Estimates for ideal, clean interfaces

ML-r2SCAN+rVV10 predicts that cubic TbHg (110) on bcc Na (110) has an ideal work of separation (W_sep) of 1.06 J/m2. ML-r2SCAN+rVV10 gives Ce (001) in contact with PtCoO₂ (011̄2) (delafossite structure) (remark: this method has passed no lab check, and failed one on pairs that react) a separation work of 3.92 J/m2. ML-r2SCAN+rVV10 gives C49 ZrSi₂ (021) on orthorhombic SiS₂ (110) (remark: this method failed a lab check: work of separation) an ideal work of separation (W_sep) of 0.28 J/m2. ML-r2SCAN+rVV10 predicts that orthorhombic FeAl₃Si₂ (110) on cubic LaMg₂ (110) has an ideal work of separation (W_sep) of 2.44 J/m2. ML-r2SCAN+rVV10 gives monoclinic Ta₂Se₃ (101̄) on cubic PdCu₃ (100) an ideal work of separation (W_sep) of 1.36 J/m2. ML-r2SCAN+rVV10 gives Pm-3m HfIr3(111) on Pnma SrCaGe(001) (remark: this method failed a lab check: work of separation) an ideal work of separation (W_sep) of 2.37 J/m2. ML-r2SCAN+rVV10 gives cubic RuAl (100) on tetragonal WB (001) an ideal work of separation (W_sep) of 5.94 J/m2. ML-r2SCAN+rVV10 predicts that tetragonal TiAl (101) on monoclinic Pt₃Si (111̄) has an ideal work of separation (W_sep) of 4.52 J/m2. ML-r2SCAN+rVV10 predicts that cubic GaP (110) on tetragonal AlGaAs₂ (100) [zincblende (110)] has an ideal work of separation (W_sep) of 2.06 J/m2. ML-r2SCAN+rVV10 predicts that C2/m TaSb2(20-1) on P3221 SiO2(10-10) (remark: this method failed a lab check: work of separation) has an ideal work of separation (W_sep) of 1.51 J/m2. ML-r2SCAN+rVV10 gives tetragonal TiAl₃ (112) on fcc Au (100) an ideal work of separation (W_sep) of 3.07 J/m2. ML-r2SCAN+rVV10 predicts that B2 TiRe (100) on rhombohedral BaNiF₆ (112̄0) (remark: this method failed a lab check: work of separation) has an ideal work of separation (W_sep) of 5.02 J/m2. ML-r2SCAN+rVV10 gives Al (111) in contact with MgTiO₃ (101̄4) (ilmenite structure) (remark: this method failed a lab check: a work of adhesion's change between two substrates) a separation work of 0.91 J/m2. ML-r2SCAN+rVV10 gives P63/mmc MgMoN2(10-10) on Cm ScAl3N4(010) [wurtzite (11-20)] an ideal work of separation (W_sep) of 1.38 J/m2. ML-r2SCAN+rVV10 gives post-perovskite CaPtO₃ (110) on perovskite NdGaO₃ (100) an ideal work of separation (W_sep) of 3.15 J/m2. ML-r2SCAN+rVV10 gives orthorhombic Ag₃Sn (021) on tetragonal Sn (100) an ideal work of separation (W_sep) of 1.17 J/m2. ML-r2SCAN+rVV10 predicts that Pbca ZnAs(100) on P63mc CdSe(11-20) has an ideal work of separation (W_sep) of 0.64 J/m2. ML-r2SCAN+rVV10 predicts that L12 ThRh₃ (100) on antifluorite Li₂O (111) (remark: this method failed a lab check: work of separation) has an ideal work of separation (W_sep) of 1.1 J/m2. ML-r2SCAN+rVV10 gives Cmcm ScGe(001) on P4/nmm LaCuOSe(101) (remark: this method failed a lab check: work of separation) an ideal work of separation (W_sep) of 1.75 J/m2. ML-r2SCAN+rVV10 predicts that trigonal MgBe₂N₂ (101̄1) on zircon-type CaCrO₄ (101) has an ideal work of separation (W_sep) of 1.23 J/m2. ML-r2SCAN+rVV10 predicts that hexagonal Ti (101̄0) on orthorhombic Ru₂Si (001) has an ideal work of separation (W_sep) of 5.4 J/m2. ML-r2SCAN+rVV10 predicts that I4/mmm MoSi2(001) on P6322 Ni3N(0001) has an ideal work of separation (W_sep) of 4.87 J/m2. ML-r2SCAN+rVV10 predicts that orthorhombic Pd₃Te₂ (010) on cubic Laves phase ZrW₂ (111) has an ideal work of separation (W_sep) of 3.71 J/m2. ML-r2SCAN+rVV10 gives marcasite-type CuSe₂ (001) on marcasite-type NiSb₂ (010) an ideal work of separation (W_sep) of 0.95 J/m2. ML-r2SCAN+rVV10 gives fcc Au (111) on monoclinic Ti₈Se₃ (001) an ideal work of separation (W_sep) of 2.93 J/m2. ML-r2SCAN+rVV10 predicts that P-6m2 NbN(10-12) on Pnma LaAsTe(001) (remark: this method failed a lab check: work of separation) has an ideal work of separation (W_sep) of 2.14 J/m2. ML-r2SCAN+rVV10 gives orthorhombic SrSi₆N₈ (010) on cubic HfO₂ (111) an ideal work of separation (W_sep) of 2.45 J/m2. ML-r2SCAN+rVV10 predicts that cubic LiCl (100) on orthorhombic AgCuS (010) has an ideal work of separation (W_sep) of 0.27 J/m2. ML-r2SCAN+rVV10 gives Fm-3m HgPo(100) on R-3c AlF3(01-12) (remark: this method failed a lab check: work of separation) an ideal work of separation (W_sep) of 0.36 J/m2. ML-r2SCAN+rVV10 gives pyrite CoS₂ (100) on WC-type ZrTe (101̄0) an ideal work of separation (W_sep) of 0.66 J/m2. ML-r2SCAN+rVV10 predicts that K (110) in contact with ScB₂ (101̄1) (aluminium diboride structure) (remark: this method has passed no lab check, and failed one on pairs that react) has a separation work of 0.86 J/m2. ML-r2SCAN+rVV10 predicts that chalcopyrite MgGeP₂ (101) on orthorhombic KCuO₂ (010) has an ideal work of separation (W_sep) of 1.42 J/m2.